Estimates, from a fitted model

For each compound: ML-estimated melting point T_m [K]; ML-estimated heat of formation [eV/atom]; ML-estimated shear modulus μ [GPa]; ML-estimated bulk modulus [GPa]
Sm-Ba compound SmBa | 1132, -0.03, 10, 16.3
Ti-V compound Ti$_{0.94}$V$_{0.06}$ | 1656, 0.00, 40, 104
Lu-Cu compound LuCu | 1352, -0.24, 39, 84
CaS$_{2}$O$_{7}$ | 793, -2.0, 14, 25.3
Ba2BiVO6 | 1511, -2.6, 25, 52
LiH$_{3}$F$_{4}$ | 328, -2.1, 12, 20.9
Cs$_{2}$SeBr$_{6}$ | 899, -1.1, 7.1, 14.1
W-Ga compound WGa$_{2}$ (P6/mmm, No. 191) | 1419, 0.00, 70, 157
iron yttrium telluride (FeY$_{2}$Te$_{4}$) | 1525, -1.2, 21, 41.4
Ti$_{2}$I$_{2}$O$_{3}$ | 1199, -2.4, 21, 35.1
AlAsS$_{4}$ | 926, -0.58, 12, 18.8
Mg-V-Pt compound MgVPt (Pnma, No. 62) | 1627, -0.49, 55, 137
TlCs2AlF6 | 917, -3.2, 16, 32.7
Tm26Pd8In9 | 1380, -0.69, 31, 68
rubidium lead oxide (Rb$_{8}$PbO$_{6}$) | 985, -1.4, 14, 33.9
cadmium silver tin sulfide (CdAg$_{2}$SnS$_{4}$) | 1163, -0.43, 15, 51
SrCd$_{2}$Se$_{4}$O$_{11}$ | 1007, -1.4, 21, 42.1
europium barium oxide (Eu$_{0.9}$Ba$_{0.1}$O) | 2205, -3.1, 52, 102
Y-Pd compound YPd$_{2}$ | 1781, -0.8, 46, 127
TeSe$_{4}$ | 566, -0.01, 12, 17.2
Cu$_{2}$EuGe$_{4}$Se$_{10}$ | 965, -0.57, 17, 34.2
Rb$_{2}$K$_{3}$NdIrBr$_{12}$ | 764, -1.6, 5.9, 12.3
ytterbium germanide (YbGe) | 1538, -0.8, 37, 70
holmium palladium germanide (Ho$_{2}$Pd$_{3}$Ge$_{5}$) | 1328, -0.76, 45, 119